Machine-learning estimates, not calculations

| formula | symmetry | case | functional | remark | result |
|---|---|---|---|---|---|
| cubic yttria | - | O–Cu complex (O(i)–Cu(Y)) | ML-estimated HSE | shallow levels aren't counted | (0/-) defect level below the bottom of the conduction band 3.95 eV |
| beta-silicon nitride | - | H–Sn complex (H(i)–Sn(Si)) | ML-predicted HSE | shallow levels aren't counted | (-/3-) defect level above the top of the valence band 5.14 eV |
| romarchite (stannous oxide) | - | N–Ag complex (N(O)–Ag(Sn)) | surrogate HSE | - | Eb for Ag(Sn)^+ + N(O)^- ⇌ (Ag(Sn)-N(O))^0 (positive = bound) 0.67 eV |
| ordered Hf0.5Zr0.5O2 | Pc, no. 7 | Co–Ti complex (Co(i)–Ti(Hf)), atomically ordered alloy | ML-estimated HSE | shallow levels aren't counted | (0/-) defect level above the top of the valence band 4.32 eV |
| 3C-silicon carbide | - | Co–Pt complex (Co(i)–Pt(C)) | ML-HSE | shallow levels aren't counted | (3+/2+) defect level above the top of the valence band 0.06 eV |
| c-indium(III) oxide | - | Y–Mg complex (Y(In)–Mg(In)) | estimated HSE | - | Eb for neutral pair from neutral constituents (positive = bound) 0.1 eV |
| disilicon dinitride oxide | Cmc21, no. 36 | pair made of a vanadium interstitial defect and a Na interstitial defect | ML-estimated HSE | - | Eb for Na(i)^+ + vanadium(i)^+ ⇌ (Na(i)-vanadium(i))^2+ (positive = bound) -0.36 eV |
| HfO2 | Pca21 | As on O's site next to Zr on Hf's site | ML-estimated HSE | shallow levels aren't counted | (+/-) defect level above the top of the valence band 2.5 eV |